Surrogate-model predictions

Be migration by the interstitial mechanism in GaP in F-43m (zinc-blende, charge +2) was studied in ML-DFT-HSE06, where its migration barrier equals 0.9 eV.
Within surrogate DFT-HSE06, the P_{Si}-Sc_{Si} complex in quartz (silicon dioxide) in P3221, trigonal (remark: shallow levels aren't counted) is found to have an E(0/-2) - E_VBM of 6.7 eV.
Within estimated DFT-r2SCAN, Cr migration by the interstitial mechanism in SnO in P4/nmm (tetragonal, charge +1) is found to have a migration barrier of 0.63 eV.
Within estimated DFT-HSE06, Li on Al's site next to Zn on Al's site in alpha-Al2O3 in R-3c is found to have a pairing energy for (Li_{Al}–Zn_{Al}) (q = -3) from Li_{Al} (q = -2) + Zn_{Al} (q = -1) (> 0 is attractive) of -0.94 eV.